Task: estimate the ML-r2SCAN result for MgSiNiO$_{4}$ in #2.
Answer: low-frequency dielectric constant 7.8